Task: estimate the ML-r2SCAN+rVV10 result for AgBaTe3Y (space group Pnma, No. 62).
Answer: effective mass of electrons 0.56 mₑ

Q: What does ML-r2SCAN give for ScPd6Sn6 (space group Immm)?
A: The unscreened plasma frequency is 3.53 eV.

Q: What does ML-r2SCAN with HSE06's shift give for amorphous Ge26As35Te10Se29 (remark: a learned potential made the glass; this method failed a lab check)?
A: The predicted optical gap E_opt from Tauc extrapolation is 0.91 eV.

Task: estimate the ML-r2SCAN+rVV10 result for Cl9Cs2RbSb2 (space group P-3m1, No. 164).
Answer: predicted band gap 2.43 eV

Q: What does ML-r2SCAN+rVV10 give for bilayer PbAs2 (remark: this method failed a lab check)?
A: The ideal work of separation is 0.382 J/m^2.

Q: What does ML-r2SCAN give for SrAs (space group P-6m2)?
A: The formation enthalpy is -1.25 eV atom⁻¹.

Task: estimate the ML-r2SCAN result for AuMg4Sn2 (space group Cmmm, No. 65).
Answer: unscreened plasma frequency 5.69 eV

Task: estimate the ML-r2SCAN result for amorphous SiO2/HfO2 with a mixed-oxide dipole layer (50% Ga, 50% P) (remark: a learned potential made the glass; this method failed a lab check; the HfO2 is largely crystalline).
Answer: threshold voltage shift -0.155 V

Q: What does ML-r2SCAN+rVV10 give for amorphous Zn62Ga29Zr9 oxide (remark: a learned potential made the glass)?
A: The formation energy is -1.94 eV atom⁻¹.

Q: What does ML-r2SCAN give for Cr5O14Pb5 (space group R-3m, No. 166)?
A: The formation enthalpy is -1.88 eV atom⁻¹.

Task: estimate the ML-r2SCAN result for CaTiTeO6 (space group P-31c) (at 300 K).
Answer: lattice thermal conductivity κ_l in the absence of isotopic disorder 7.1 W/(m K)

Task: estimate the ML-r2SCAN+rVV10 result for amorphous Zr17P7Se76 (remark: a learned potential made the glass).
Answer: formation energy -0.50 eV atom⁻¹

Q: What does ML-HSEsol give for Ba16Hf3SiTe48Ti12 (space group I4mm, No. 107)?
A: The predicted band gap is 0.61 eV.

Task: estimate the ML-r2SCAN result for amorphous Fe66Nb19Ta15 (remark: a learned potential made the glass).
Answer: density (d) 9.77 g/cc

Q: What does ML-r2SCAN+rVV10 give for C14H12O5 (space group P4bm, No. 100)?
A: The shear modulus of elasticity is 6.2 GPa.

Q: What does ML-HSE06 give for O6SeSiSr (space group P312, No. 149)?
A: The high-frequency dielectric constant is 3.11.